Neural-network predictions (not calculations).

| Formula | Space group | Functional | Highest longitudinal-optic mode frequency at the Brillouin zone centre [1/cm] |
|---|---|---|---|
| Ba3TeS2O12 | Fm-3m | ML-DFT-r2SCAN | 1094 |
| SrCaV2O7 | Pnma | ML-DFT-r2SCAN | 1001 |
| VTa2NaI2F24 | Cmce | ML-r2SCAN+U | 755 |
| Y(OH)2Cl | Pnma | ML-r2SCAN+rVV10 | 3778 |
| FeAsSeO6 | P312 | ML-DFT-r2SCAN | 753 |
| Zr2K6SO2F14 | P21/m | ML-DFT-r2SCAN | 1128 |
| Pd3Cd6S4O8 | R3 | ML-DFT-r2SCAN | 674 |
| Li5Nd4Si4O16F | I-4 | ML-DFT-r2SCAN | 1022 |
| LiBO2 | Pbcm | ML-DFT-r2SCAN | 1535 |
| Cr4GaPdS8 | F-43m | ML-DFT-r2SCAN | 395 |
| Al2TeSe3 | P3m1 | ML-r2SCAN+rVV10 | 398 |
| Ga3InAs3P | Pmn21 | ML-r2SCAN+rVV10 | 354 |